Estimates from a network trained on simulations for materials that may not exist (not calculations).

Calculations on the Zn₀.₆₈₇₅Mg₀.₃₁₂₅S₀.₁₈₇₅Se₀.₈₁₂₅/HgₓMg₁₋ₓS (x = 0.4375) heterojunction grown on InP(001) with ML-HSE06 + spin-orbit coupling (remark: this method failed a lab check) yield an electron barrier from the first layer into the second of -0.74 eV.
With ML-HSE06 + spin-orbit coupling, we obtain for In0.4375Ga0.5625As/In0.75Al0.25As on AlAs0.4375Sb0.5625(001) (remark: this method failed a lab check) an electron barrier from the first layer into the second of 0.19 eV.
With ML-HSE06 + spin-orbit coupling, we obtain for the Si₁₋ₓGeₓ (x = 0.0625)/Si₁₋ₓGeₓ (x = 0.09375) heterojunction grown on Si₀.₇₅Ge₀.₂₅(110) (remark: this method failed a lab check) an electron barrier from the first layer into the second of 0.02 eV.
With ML-HSE06 + spin-orbit coupling, we obtain for the InₓAl₁₋ₓN (x = 0.1875)/MgₓZn₁₋ₓO (x = 0.1875) heterojunction grown on Mg₀.₃₁₂₅Zn₀.₆₈₇₅O(0001) (remark: this method failed a lab check) an electron barrier from the first layer into the second of -0.47 eV.
With ML-HSE06 + spin-orbit coupling, we obtain for the InₓGa₁₋ₓAs (x = 0.8125)/CdₓMg₁₋ₓS (x = 0.75) heterojunction grown on InP(001) (remark: this method failed a lab check) an electron barrier from the first layer into the second of 0.47 eV.
With ML-HSE06 + spin-orbit coupling, we obtain for the In₀.₉₃₇₅Ga₀.₀₆₂₅P₀.₄₃₇₅Sb₀.₅₆₂₅/Zn₀.₅Cd₀.₅Se₀.₅₆₂₅Te₀.₄₃₇₅ heterojunction grown on In₀.₈₇₅Ga₀.₁₂₅Sb(001) (remark: this method failed a lab check) an electron barrier from the first layer into the second of 0.36 eV.
With ML-HSE06 + spin-orbit coupling, we obtain for the GaAs/In₀.₈₇₅Ga₀.₁₂₅As₀.₅P₀.₅ heterojunction grown on InP(001) (remark: this method failed a lab check) an electron barrier from the first layer into the second of -0.14 eV.
With ML-HSE06 + spin-orbit coupling, we obtain for the AlₓGa₁₋ₓSb (x = 0.9375)/InₓGa₁₋ₓAs (x = 0.875) heterojunction grown on InAs(001) (remark: this method failed a lab check) an electron barrier from the first layer into the second of -1.36 eV.
With ML-HSE06 + spin-orbit coupling, we obtain for the In₀.₃₁₂₅Ga₀.₆₈₇₅As₀.₉₃₇₅Sb₀.₀₆₂₅/InP heterojunction grown on InP(001) (remark: this method failed a lab check) an electron barrier from the first layer into the second of 0.29 eV.
With ML-HSE06 + spin-orbit coupling, we obtain for the InₓGa₁₋ₓAs (x = 0.875)/In₀.₃₁₂₅Al₀.₂₅Ga₀.₄₃₇₅As₀.₇₅Sb₀.₂₅ heterojunction grown on GaAs(001) (remark: this method failed a lab check) an electron barrier from the first layer into the second of 0.66 eV.
Calculations on In0.6875Al0.3125As0.1875P0.8125/InP on MgS0.625Se0.375(110) with ML-HSE06 + spin-orbit coupling (remark: this method failed a lab check) yield an electron barrier from the first layer into the second of -0.31 eV.
With ML-HSE06 + spin-orbit coupling, we obtain for the GaAs₁₋ₓPₓ (x = 0.0625)/GaAs₁₋ₓPₓ (x = 0.1875) heterojunction grown on In₀.₅₄Al₀.₄₆As(110) (remark: this method failed a lab check) an electron barrier from the first layer into the second of 0.05 eV.
Calculations on the InP/InₓGa₁₋ₓAs (x = 0.5625) heterojunction grown on GaSb(001) with ML-HSE06 + spin-orbit coupling (remark: this method failed a lab check) yield an electron barrier from the first layer into the second of -0.39 eV.
With ML-HSE06 + spin-orbit coupling, we obtain for the GaAs/In₀.₂₅Al₀.₇₅As₀.₃₇₅P₀.₆₂₅ heterojunction grown on In₀.₃₇₅Al₀.₆₂₅As(001) (remark: this method failed a lab check) an electron barrier from the first layer into the second of 0.25 eV.
With ML-HSE06 + spin-orbit coupling, we obtain for the AlAs₁₋ₓSbₓ (x = 0.5)/In₀.₁₂₅Al₀.₇₅Ga₀.₁₂₅As₀.₁₈₇₅Sb₀.₈₁₂₅ heterojunction grown on InAs₀.₉₃₇₅Sb₀.₀₆₂₅(001) (remark: this method failed a lab check) an electron barrier from the first layer into the second of 0.33 eV.
With ML-HSE06 + spin-orbit coupling, we obtain for the InSb/In₀.₃₁₂₅Al₀.₆₈₇₅As₀.₃₁₂₅Sb₀.₆₈₇₅ heterojunction grown on In₀.₁₂₅Al₀.₈₇₅Sb(001) (remark: this method failed a lab check) an electron barrier from the first layer into the second of 0.44 eV.
With ML-HSE06 + spin-orbit coupling, we obtain for the Ge/InₓGa₁₋ₓP (x = 0.4375) heterojunction grown on GaAs(001) (remark: this method failed a lab check) an electron barrier from the first layer into the second of 0.23 eV.
With ML-HSE06 + spin-orbit coupling, we obtain for the InₓAl₁₋ₓP (x = 0.1875)/InₓAl₁₋ₓAs (x = 0.1875) heterojunction grown on GaP(001) (remark: this method failed a lab check) an electron barrier from the first layer into the second of 0.02 eV.
Calculations on the In₀.₂₅Ga₀.₇₅As₀.₉₃₇₅P₀.₀₆₂₅/AlAs heterojunction grown on Ge(110) with ML-HSE06 + spin-orbit coupling (remark: this method failed a lab check) yield an electron barrier from the first layer into the second of 0.24 eV.
With ML-HSE06 + spin-orbit coupling, we obtain for the ZnₓMg₁₋ₓS (x = 0.875)/HgₓCd₁₋ₓS (x = 0.3125) heterojunction grown on Al₀.₈₁₂₅Ga₀.₁₈₇₅P(001) (remark: this method failed a lab check) an electron barrier from the first layer into the second of -1.42 eV.
With ML-HSE06 + spin-orbit coupling, we obtain for the InₓAl₁₋ₓAs (x = 0.4375)/CdS heterojunction grown on InP(001) (remark: this method failed a lab check) an electron barrier from the first layer into the second of -0.61 eV.
With ML-HSE06 + spin-orbit coupling, we obtain for the CdₓMg₁₋ₓS (x = 0.0625)/HgₓZn₁₋ₓS (x = 0.3125) heterojunction grown on GaAs(110) (remark: this method failed a lab check) an electron barrier from the first layer into the second of -1.24 eV.
With ML-HSE06 + spin-orbit coupling, we obtain for the AlP₁₋ₓSbₓ (x = 0.125)/Si heterojunction grown on In₀.₅Al₀.₅As(001) (remark: this method failed a lab check) an electron barrier from the first layer into the second of -0.41 eV.
Calculations on CdSe/Zn0.125Cd0.8125Mg0.0625Se on CdS0.125Se0.875(001) with ML-HSE06 + spin-orbit coupling (remark: this method failed a lab check) yield an electron barrier from the first layer into the second of 0.13 eV.
With ML-HSE06 + spin-orbit coupling, we obtain for the AlₓGa₁₋ₓSb (x = 0.625)/In₀.₄₃₇₅Al₀.₅₆₂₅P₀.₆₂₅Sb₀.₃₇₅ heterojunction grown on InAs(001) (remark: this method failed a lab check) an electron barrier from the first layer into the second of -0.38 eV.
Calculations on the AlP/In₀.₂₅Al₀.₂₅Ga₀.₅As₀.₅₆₂₅Sb₀.₄₃₇₅ heterojunction grown on InP(001) with ML-HSE06 + spin-orbit coupling (remark: this method failed a lab check) yield an electron barrier from the first layer into the second of 0.37 eV.
Calculations on the In₀.₃₁₂₅Ga₀.₆₈₇₅As₀.₂₅Sb₀.₇₅/AlAs₁₋ₓSbₓ (x = 0.6875) heterojunction grown on InP(110) with ML-HSE06 + spin-orbit coupling (remark: this method failed a lab check) yield an electron barrier from the first layer into the second of 0.22 eV.
With ML-HSE06 + spin-orbit coupling, we obtain for In0.375Ga0.625As/GaAs0.6875Sb0.3125 on InP(110) (remark: this method failed a lab check) an electron barrier from the first layer into the second of 0.26 eV.
Calculations on the HgₓMg₁₋ₓTe (x = 0.0625)/Cd₀.₈₇₅Mg₀.₁₂₅Se₀.₁₈₇₅Te₀.₈₁₂₅ heterojunction grown on CdTe(110) with ML-HSE06 + spin-orbit coupling (remark: this method failed a lab check) yield an electron barrier from the first layer into the second of -0.92 eV.
Calculations on the In₀.₅₆₂₅Al₀.₄₃₇₅As₀.₀₆₂₅P₀.₉₃₇₅/InₓGa₁₋ₓAs (x = 0.875) heterojunction grown on InP₀.₆₂₅Sb₀.₃₇₅(001) with ML-HSE06 + spin-orbit coupling (remark: this method failed a lab check) yield an electron barrier from the first layer into the second of -0.83 eV.
Calculations on the InₓAl₁₋ₓAs (x = 0.4375)/AlₓGa₁₋ₓAs (x = 0.125) heterojunction grown on InAs(001) with ML-HSE06 + spin-orbit coupling (remark: this method failed a lab check) yield an electron barrier from the first layer into the second of -0.36 eV.
With ML-HSE06 + spin-orbit coupling, we obtain for the InP/GaAs₁₋ₓSbₓ (x = 0.4375) heterojunction grown on InP(001) (remark: this method failed a lab check) an electron barrier from the first layer into the second of 0.10 eV.